PbHf₀.₅Ge₀.₅O₃/SrSnO₃ heterojunction, pseudomorphic on NdGaO₃(001)
functional: an ML model of a dielectric-dependent hybrid+SOC
remark: this method failed a lab check
electron barrier from PbHf₀.₅Ge₀.₅O₃ into SrSnO₃: 0.11 eV

AgSbO₃/Ca₀.₅Pb₀.₅SnO₃ heterojunction, pseudomorphic on PbZrO₃(001)
functional: an ML model of a dielectric-dependent hybrid+SOC
remark: this method failed a lab check
electron barrier from AgSbO₃ into Ca₀.₅Pb₀.₅SnO₃: 2.07 eV

β-(Al₀.₆₂₅Ga₀.₃₇₅)₂O₃/β-Ga₂O₃ heterojunction, pseudomorphic on β-Ga₂O₃(2̄01)
functional: an ML model of a dielectric-dependent hybrid+SOC
remark: this method failed a lab check
electron barrier from β-Al₁.₂₅Ga₀.₇₅O₃ into β-Ga₂O₃: -1.04 eV

β-(Al₀.₇₅Ga₀.₂₅)₂O₃/β-Al₀.₂₅In₀.₂₅Ga₁.₅O₃ heterojunction, pseudomorphic on β-In₀.₅Ga₁.₅O₃(010)
functional: an ML model of a dielectric-dependent hybrid+SOC
remark: this method failed a lab check
electron barrier from β-Al₁.₅Ga₀.₅O₃ into β-Al₀.₂₅In₀.₂₅Ga₁.₅O₃: -1.29 eV

AgSbO₃/KNbO₃ heterojunction, pseudomorphic on SrGeO₃(001)
functional: an ML model of a dielectric-dependent hybrid+SOC
remark: this method failed a lab check
electron barrier from AgSbO₃ into KNbO₃: 1.21 eV

β-Al1.25In0.5Ga0.25O3/β-Al1.5Ga0.5O3 on β-Al0.75Ga1.25O3(010)
functional: an ML model of a dielectric-dependent hybrid+SOC
remark: this method failed a lab check
electron barrier from β-Al₁.₂₅In₀.₅Ga₀.₂₅O₃ into β-Al₁.₅Ga₀.₅O₃: 1.22 eV

LaSc₀.₂₅In₀.₇₅O₃/LaAl₀.₇₅Sc₀.₂₅O₃ heterojunction, pseudomorphic on LSAT(001)
functional: an ML model of a dielectric-dependent hybrid+SOC
remark: this method failed a lab check
electron barrier from LaSc₀.₂₅In₀.₇₅O₃ into LaAl₀.₇₅Sc₀.₂₅O₃: 0.17 eV

β-(Al₀.₁₂₅Ga₀.₈₇₅)₂O₃/β-Al₀.₇₅In₀.₅Ga₀.₇₅O₃ heterojunction, pseudomorphic on β-Al₁.₅In₀.₅O₃(2̄01)
functional: an ML model of a dielectric-dependent hybrid+SOC
remark: this method failed a lab check
electron barrier from β-Al₀.₂₅Ga₁.₇₅O₃ into β-Al₀.₇₅In₀.₅Ga₀.₇₅O₃: 0.08 eV

CaHfO₃/BiScO₃ heterojunction, pseudomorphic on La₀.₅Y₀.₅Al₀.₂₅Lu₀.₇₅O₃(001)
functional: an ML model of a dielectric-dependent hybrid+SOC
remark: this method failed a lab check
electron barrier from CaHfO₃ into BiScO₃: -1.94 eV

β-Al₁.₂₅In₀.₂₅Ga₀.₅O₃/β-(Al₀.₇₅In₀.₂₅)₂O₃ heterojunction, pseudomorphic on β-Al₀.₅In₀.₂₅Ga₁.₂₅O₃(010)
functional: an ML model of a dielectric-dependent hybrid+SOC
remark: this method failed a lab check
electron barrier from β-Al₁.₂₅In₀.₂₅Ga₀.₅O₃ into β-Al₁.₅In₀.₅O₃: 0.07 eV

β-Al₀.₇₅In₀.₂₅GaO₃/β-(Al₀.₇₅In₀.₂₅)₂O₃ heterojunction, pseudomorphic on β-Ga₂O₃(001)
functional: an ML model of a dielectric-dependent hybrid+SOC
remark: this method failed a lab check
electron barrier from β-Al₀.₇₅In₀.₂₅GaO₃ into β-Al₁.₅In₀.₅O₃: 0.37 eV

KTaO3/PbZr0.5Ti0.5O3 on YLuO3(001)
functional: an ML model of a dielectric-dependent hybrid+SOC
remark: this method failed a lab check
electron barrier from KTaO₃ into PbZr₀.₅Ti₀.₅O₃: 0.35 eV